Estimates for ideal, clean interfaces

cubic CdO(100) grown on hexagonal MoSe2(0001) by surrogate r2SCAN+rVV10 => work of separation 0.52 J/m²
monoclinic TaSb2(001) grown on cubic ScSb(100) by surrogate r2SCAN+rVV10 => work of separation 1.64 J/m²
cubic ZrRu(111) grown on orthorhombic CuTe(001) by surrogate r2SCAN+rVV10 => work of separation 2.27 J/m²
hexagonal NbN(10-12) grown on tetragonal V3B2(100) by surrogate r2SCAN+rVV10 => work of separation 7.69 J/m²
tetragonal WSi2(110) grown on hexagonal Hf5Ge3(10-11) by surrogate r2SCAN+rVV10 => work of separation 3.46 J/m²
P42/mnm V8N(110) on P63/mmc RhTe(10-10) by surrogate r2SCAN+rVV10 => work of separation 3.4 J/m²
hexagonal Dy(10-10) grown on hexagonal MoS2(0001) by surrogate r2SCAN+rVV10 (remark: this method failed a lab check: work of separation) => work of separation 1.63 J/m²
cubic BaSnO3(100) grown on monoclinic BiSe2(100) by surrogate r2SCAN+rVV10 => work of separation 1.05 J/m²